| compound | space group | functional | result |
|---|---|---|---|
| Gd2AgAl3 | Pmmn | ML-r2SCAN, from the Fermi surface | directionally averaged Drude plasma energy 2.90 eV |
| monoclinic La$_{9}$NbSi$_{7}$ | P2, No. 3 | ML-r2SCAN | plasma energy 1.21 eV |
| monoclinic La$_{6}$Ga$_{3}$Ni$_{2}$Pd | P2$_{1}$/m, No. 11 | ML-r2SCAN | plasma energy 2.03 eV |
| rhombohedral Mg$_{6}$Zr$_{2}$ScAl$_{3}$Au$_{12}$ | R3m, No. 160 | ML-r2SCAN | plasma energy 4.73 eV |
| monoclinic Pd$_{12}$CoGa$_{3}$ | C2/m, No. 12 | ML-r2SCAN | plasma energy 3.52 eV |
| Hf5NbAl6 | C2/m | ML-r2SCAN | plasma energy 3.77 eV |
| tetragonal FePd$_{2}$InP | P4/nmm, No. 129 | ML-r2SCAN | plasma energy 3.29 eV |
| orthorhombic Au$_{7}$Sb$_{3}$ | Immm, No. 71 | ML-r2SCAN | plasma energy 5.68 eV |
| cubic Sc$_{3}$GeP$_{3}$ | P2$_{1}$3, No. 198 | ML-r2SCAN | plasma energy 1.98 eV |
| tetragonal Be$_{12}$Cr$_{18}$In$_{6}$Sb$_{4}$C$_{5}$ | P4/mmm, No. 123 | ML-r2SCAN | plasma energy 1.95 eV |
| orthorhombic In$_{3}$Pd$_{2}$Sn | Cmmm, No. 65 | ML-r2SCAN | plasma energy 6.23 eV |
| trigonal BaSr$_{4}$NiSb$_{4}$As | P3m1, No. 156 | ML-r2SCAN+rVV10 | plasma energy 2.11 eV |
| orthorhombic HfRuIrHg | Pmmm, No. 47 | ML-r2SCAN | plasma energy 4.37 eV |
| monoclinic Ca$_{2}$YScS$_{4}$ | P2/m, No. 10 | ML-r2SCAN | plasma energy 4.23 eV |
| Ca5Sc13AlSn | R3m | ML-r2SCAN | plasma energy 1.21 eV |
| orthorhombic Hf$_{4}$Sc$_{2}$Ga$_{19}$Co$_{10}$ | Pmm2, No. 25 | ML-r2SCAN | plasma energy 2.31 eV |
| tetragonal Pd$_{11}$Ge$_{2}$Te$_{4}$ | P4mm, No. 99 | ML-r2SCAN+rVV10 | plasma energy 3.22 eV |
| orthorhombic Cr$_{4}$SbGa | Pnma, No. 62 | ML-r2SCAN | plasma energy 1.87 eV |
| orthorhombic MgHf$_{2}$Zr$_{2}$ | I222, No. 23 | ML-r2SCAN | plasma energy 2.71 eV |
| trigonal Be$_{17}$Nb$_{3}$VMo$_{3}$W | P3m1, No. 156 | ML-r2SCAN | plasma energy 2.45 eV |
| Mo4AuAlS2 | R-3m | ML-r2SCAN | plasma energy 3.14 eV |
| rhombohedral Sr$_{8}$AlCu$_{16}$Ag$_{7}$ | R3m, No. 160 | ML-r2SCAN | plasma energy 3.66 eV |
| cubic V$_{6}$PdSi | Pm$\bar{3}$, No. 200 | ML-r2SCAN | plasma energy 2.44 eV |
| TiNiCu3 | C2/m | ML-r2SCAN | plasma energy 3.34 eV |